{"compound": "(001) Mg₄Ta₆Mn₆Ge₂C₉ surface", "space_group": "C2/m, #12", "method": "an ML model of the study of adsorption in HSE06 (starting from r2SCAN's structures)", "DFT-HSE06 adsorption energy of atomic sulfur [eV]": -1.32}
{"compound": "cubic ScAl₃(111)/cubic AlP(110) interface", "method": "ML-r2SCAN+rVV10", "remark": "this method failed a lab check", "work of separation per unit area [J m⁻²]": 1.39}